# Properties predicted by machine learning (not simulated directly)

* amorphous As43Al30La27 oxide: ML-r²SCAN+rVV10 (remark: a learned potential made the glass) formation energy -2.7 eV/atom
* amorphous Al<sub>2</sub>O<sub>3</sub> with a crystalline Ta<sub>3</sub>Be overlayer: ML-DFT (r2SCAN) (remark: a learned potential made the glass) unrelaxed work of separation 3.5 J/m^2